Machine-learning estimates, not calculations

Pb(001) on Mo-ended MoB2(0001) (rhombohedral MoB2 structure) / ML-estimated r²SCAN+rVV10 (remark: this method has passed no lab check, and failed one on pairs that react) / interfacial cleavage energy: 2.36 J m⁻²
HfB2(11-20)/WSe2(0001) interface / ML-estimated r²SCAN+rVV10 (remark: this method failed a lab check: work of separation) / work of separation (WoS): 0.8 J m⁻²
TaGe2(10-11)/Hf3Ge(100) interface / ML-estimated r²SCAN+rVV10 / work of separation (WoS): 3.96 J m⁻²
P63/mmc Hf3Al3C5(0001) on R-3m CuAlO2(11-20) / ML-estimated r²SCAN+rVV10 (remark: this method failed a lab check: work of separation) / work of separation (WoS): 2.13 J m⁻²
Pm-3m ZrIr3(100) on Pnma Ir2Si(010) / ML-estimated r²SCAN+rVV10 / work of separation (WoS): 4.87 J m⁻²
MoSi2(001)/Pd(110) interface / ML-estimated r²SCAN+rVV10 / work of separation (WoS): 4.74 J m⁻²
NiSb(10-11)/ZrTe(10-10) interface / ML-estimated r²SCAN+rVV10 / work of separation (WoS): 1.17 J m⁻²
NdZn(110)/KAgO(110) interface / ML-estimated r²SCAN+rVV10 (remark: this method failed a lab check: work of separation) / work of separation (WoS): 1.49 J m⁻²
Nb4N5(100)/BaHCl(001) interface / ML-estimated r²SCAN+rVV10 (remark: this method failed a lab check: work of separation) / work of separation (WoS): 0.69 J m⁻²
Pm-3m LaZn(110) on Pm-3m Cu3Au(111) / ML-estimated r²SCAN+rVV10 / work of separation (WoS): 2.51 J m⁻²
AgMg(110) on TaN-ended Ta2N(11−21) (ε-Fe2N structure) / ML-estimated r²SCAN+rVV10 (remark: this method has passed no lab check, and failed one on pairs that react) / interfacial cleavage energy: 2.31 J m⁻²
ThN(111)/Au(111) interface / ML-estimated r²SCAN+rVV10 / work of separation (WoS): 3.48 J m⁻²
P-3m1 Sb2Te(0001) on Cmcm HfSi2(001) / ML-estimated r²SCAN+rVV10 / work of separation (WoS): 0.79 J m⁻²
Ag3Sn(021)/Hf5Te4(110) interface / ML-estimated r²SCAN+rVV10 / work of separation (WoS): 1.12 J m⁻²
HfH2(101)/NdZn(110) interface / ML-estimated r²SCAN+rVV10 / work of separation (WoS): 1.92 J m⁻²
Ir(001) on NbC(001) (rock salt structure) / ML-estimated r²SCAN+rVV10 (remark: this method has passed no lab check, and failed one on pairs that react) / interfacial cleavage energy: 3.89 J m⁻²